Estimated by a model fitted to DFT

According to surrogate r2SCAN+rVV10, TiAlN2(110) [rock salt (100)] on ZrSi2(010) has a work of separation of 1.95 J/m2. According to surrogate r2SCAN+rVV10, the FeB-structured TiSi(001)/W(110) interface (remark: this method has passed no lab check, and failed one on pairs that react) has a work of separation of 3.98 J/m2. According to surrogate r2SCAN+rVV10, Ti2N(111) on MoSe2(0001) (remark: this method failed a lab check: work of separation) has a work of separation of 1.48 J/m2. According to surrogate r2SCAN+rVV10, TaB2(10-11) on Ti2InN(10-10) has a work of separation of 1.72 J/m2. At the surrogate r2SCAN+rVV10 level, PrH2(111) on ScPO4(100) (remark: this method failed a lab check: work of separation) shows a work of separation of 0.95 J/m2. At the surrogate r2SCAN+rVV10 level, C2/m As2Te3(201) on Cmcm BaCu4S3(021) shows a work of separation of 0.59 J/m2. At the surrogate r2SCAN+rVV10 level, IrO2(100) on Ta(100) shows a work of separation of 5.48 J/m2. At the surrogate r2SCAN+rVV10 level, Pd3Te2(110) on PbI2(0001) (remark: this method failed a lab check: work of separation) shows a work of separation of 0.21 J/m2. According to surrogate r2SCAN+rVV10, the fluorite-structured SrF2(111)/Cd(0001) interface (remark: this method failed a lab check: a work of adhesion's change between two substrates) has a work of separation of 0.32 J/m2. According to surrogate r2SCAN+rVV10, BiCuS2(100) on RbYS2(0001) has a work of separation of 0.41 J/m2. At the surrogate r2SCAN+rVV10 level, TbMg(111) on TiSi2(001) (Fddd) shows a work of separation of 2.45 J/m2. At the surrogate r2SCAN+rVV10 level, R-3 MgPdF6(01-12) on R-3c Cr2O3(01-12) shows a work of separation of 0.91 J/m2. According to surrogate r2SCAN+rVV10, NbIr3(100) on hexagonal NbN(10-10) has a work of separation of 3.66 J/m2. According to surrogate r2SCAN+rVV10, YPd3(110) on InP(110) (remark: this method failed a lab check: work of separation) has a work of separation of 2.47 J/m2. According to surrogate r2SCAN+rVV10, Ti3AlC(100) on LaCu2(10-11) has a work of separation of 2.38 J/m2. At the surrogate r2SCAN+rVV10 level, MoO3(100) on cubic GaN(110) shows a work of separation of 0.44 J/m2. At the surrogate r2SCAN+rVV10 level, TaN(11-20) (P-6m2) on Ge(100) (remark: this method failed a lab check: work of separation) shows a work of separation of 2.67 J/m2. At the surrogate r2SCAN+rVV10 level, the Zr-terminated orthorhombic perovskite-structured CaZrO3(010)/Tl(0001) interface (remark: this method failed a lab check: a work of adhesion's change between two substrates) shows a work of separation of 0.6 J/m2. According to surrogate r2SCAN+rVV10, Pm-3m MgPd(111) on I4/mmm ZrH2(101) has a work of separation of 2.26 J/m2. According to surrogate r2SCAN+rVV10, P-6m2 WC(10-10) on R3m InSe(0001) (remark: this method failed a lab check: work of separation) has a work of separation of 0.31 J/m2. At the surrogate r2SCAN+rVV10 level, MoC(10-10) on RbN3(112) (remark: this method failed a lab check: work of separation) shows a work of separation of 0.65 J/m2. According to surrogate r2SCAN+rVV10, HoTl(111) on NaI(110) (remark: this method failed a lab check: work of separation) has a work of separation of 0.57 J/m2. According to surrogate r2SCAN+rVV10, CrB(111) on LiI(110) (remark: this method failed a lab check: work of separation) has a work of separation of 0.51 J/m2. At the surrogate r2SCAN+rVV10 level, HfSi2(010) on tetragonal ZrO2(001) (remark: this method failed a lab check: work of separation) shows a work of separation of 2.51 J/m2. According to surrogate r2SCAN+rVV10, Pnma Fe3C(010) on I4/mmm Pt2Si(101) has a work of separation of 3.97 J/m2. At the surrogate r2SCAN+rVV10 level, P63/mmc Ta2GaC(0001) on Pm-3m CoAl(110) shows a work of separation of 5 J/m2. According to surrogate r2SCAN+rVV10, TaIr3(110) on CuGaSe2(110) (remark: this method failed a lab check: work of separation) has a work of separation of 2.74 J/m2. According to surrogate r2SCAN+rVV10, KCl(100) on BeO2H2(001) has a work of separation of 0.41 J/m2. According to surrogate r2SCAN+rVV10, Sc3InN(110) on NiSb(10-11) has a work of separation of 2.78 J/m2. According to surrogate r2SCAN+rVV10, R-3m MgAl2Se4(0001) on R-3m Ba2NF(0001) has a work of separation of 0.45 J/m2. At the surrogate r2SCAN+rVV10 level, Pt2B(0001) on Ba3Nb2O8(0001) (remark: this method failed a lab check: work of separation) shows a work of separation of 0.57 J/m2. At the surrogate r2SCAN+rVV10 level, P21/m HfTe3(001) on P4/nmm BaHfN2(001) (remark: this method failed a lab check: work of separation) shows a work of separation of 0.81 J/m2.